Learned estimates of DFT results for materials that may not exist (not first-principles results).

With ML-r2SCAN, we obtain for Mg5SeTe4 (I4/mmm) a directionally averaged lattice thermal conductivity κl at room temperature for a monoisotopic composition (Peierls–Boltzmann equation, r2SCAN) of 2.85 W/mK. Calculations on GaSbSe (No. 6) with ML-r2SCAN+rVV10 yield a directionally averaged lattice thermal conductivity κl at room temperature for a monoisotopic composition (Peierls–Boltzmann equation, r2SCAN) of 5.4 W/mK. With ML-r2SCAN, we obtain for In3Bi3P2O14 (P-31m) a directionally averaged lattice thermal conductivity κl at room temperature for a monoisotopic composition (Peierls–Boltzmann equation, r2SCAN) of 2.08 W/mK. Calculations on Ag2CoV2S6 (No. 12) (at 300 K) with ML-r2SCAN yield a lattice contribution to thermal conductivity in the isotopically pure limit of 3.18 W/mK. With ML-r2SCAN, we obtain for Na4LiReO6 (C2/m) (at 300 K) a lattice contribution to thermal conductivity in the isotopically pure limit of 2.29 W/mK. With ML-r2SCAN+rVV10, we obtain for ScH2Br (No. 166) (at 300 K) a lattice contribution to thermal conductivity in the isotopically pure limit of 8.3 W/mK. Calculations on Ta2Zn3S8 (No. 55) (at 300 K) with ML-r2SCAN yield a lattice contribution to thermal conductivity in the isotopically pure limit of 7.0 W/mK. Calculations on LuGaO3 (No. 185) with ML-r2SCAN yield a directionally averaged lattice thermal conductivity κl at room temperature for a monoisotopic composition (Peierls–Boltzmann equation, r2SCAN) of 14.6 W/mK. With ML-r2SCAN, we obtain for Na5NpO6 (No. 12) (at 300 K) a lattice contribution to thermal conductivity in the isotopically pure limit of 2.53 W/mK. With ML-r2SCAN, we obtain for Gd3GaO6 (No. 36) (at 300 K) a lattice contribution to thermal conductivity in the isotopically pure limit of 5.2 W/mK. Calculations on La4Se5S (P21/m) (at 300 K) with ML-r2SCAN yield a lattice contribution to thermal conductivity in the isotopically pure limit of 1.56 W/mK. With ML-r2SCAN+rVV10, we obtain for Pb2HgO2I2 (No. 12) (at 300 K) a lattice contribution to thermal conductivity in the isotopically pure limit of 1.12 W/mK. Calculations on BeS (No. 186) (at 300 K) with ML-r2SCAN yield a lattice contribution to thermal conductivity in the isotopically pure limit of 141 W/mK. Calculations on BaPtH4 (No. 71) (at 300 K) with ML-r2SCAN yield a lattice contribution to thermal conductivity in the isotopically pure limit of 4.5 W/mK. Calculations on Ra2Ca2BiAsO (No. 107) (at 300 K) with ML-r2SCAN+rVV10 yield a lattice contribution to thermal conductivity in the isotopically pure limit of 2.53 W/mK. Calculations on Y3AsO3 (No. 11) (at 300 K) with ML-r2SCAN+rVV10 yield a lattice contribution to thermal conductivity in the isotopically pure limit of 5.2 W/mK. With ML-r2SCAN, we obtain for NaScSeS (No. 166) (at 300 K) a lattice contribution to thermal conductivity in the isotopically pure limit of 4.1 W/mK. With ML-r2SCAN+U, we obtain for trigonal Mn3B7O13F boracite (at 300 K) a lattice contribution to thermal conductivity in the isotopically pure limit of 9.5 W/mK. With ML-r2SCAN+rVV10, we obtain for Ge14BH13N22 (Pmn21) a directionally averaged lattice thermal conductivity κl at room temperature for a monoisotopic composition (Peierls–Boltzmann equation, r2SCAN) of 15.7 W/mK. Calculations on Li2SrCaSb2 (No. 164) with ML-r2SCAN+rVV10 yield a directionally averaged lattice thermal conductivity κl at room temperature for a monoisotopic composition (Peierls–Boltzmann equation, r2SCAN) of 3.11 W/mK. Calculations on CsSrNiI3Cl2 (No. 194) (at 300 K) with ML-r2SCAN+U+rVV10 yield a lattice contribution to thermal conductivity in the isotopically pure limit of 0.55 W/mK. Calculations on Sm3CuSiS7 (P63) (at 300 K) with ML-r2SCAN yield a lattice contribution to thermal conductivity in the isotopically pure limit of 2.69 W/mK. With ML-r2SCAN, we obtain for KSbTeSe (No. 5) (at 300 K) a lattice contribution to thermal conductivity in the isotopically pure limit of 0.55 W/mK. With ML-r2SCAN, we obtain for Cs5KMg2CdP4 (No. 87) (at 300 K) a lattice contribution to thermal conductivity in the isotopically pure limit of 0.59 W/mK. Calculations on Hf2Fe4Co6Sn3O20 (No. 143) (at 300 K) with ML-r2SCAN+U yield a lattice contribution to thermal conductivity in the isotopically pure limit of 4.2 W/mK. With ML-r2SCAN+rVV10, we obtain for Mg3TeSe2 (No. 25) (temperature: 300) a directionally averaged lattice thermal conductivity κl at room temperature for a monoisotopic composition (Peierls–Boltzmann equation, r2SCAN) of 12.0 W/mK. Calculations on SrY2Se4 (P2/c) with ML-r2SCAN+rVV10 yield a directionally averaged lattice thermal conductivity κl at room temperature for a monoisotopic composition (Peierls–Boltzmann equation, r2SCAN) of 3.3 W/mK. Calculations on BiAgTe2 (No. 113) (at 300 K) with ML-r2SCAN+rVV10 yield a lattice contribution to thermal conductivity in the isotopically pure limit of 0.64 W/mK. Calculations on Mg14FeAs7Rh7O44 (No. 81) (at 300 K) with ML-r2SCAN+U yield a lattice contribution to thermal conductivity in the isotopically pure limit of 12.0 W/mK. With ML-r2SCAN, we obtain for CaV2O6 (No. 62) a directionally averaged lattice thermal conductivity κl at room temperature for a monoisotopic composition (Peierls–Boltzmann equation, r2SCAN) of 4.2 W/mK. Calculations on Cu4O(PO4)2 (Pnma) with ML-r2SCAN yield a directionally averaged lattice thermal conductivity κl at room temperature for a monoisotopic composition (Peierls–Boltzmann equation, r2SCAN) of 1.70 W/mK. Calculations on Ag2BeSiSe4 (No. 82) (temperature: 300) with ML-r2SCAN yield a directionally averaged lattice thermal conductivity κl at room temperature for a monoisotopic composition (Peierls–Boltzmann equation, r2SCAN) of 0.77 W/mK.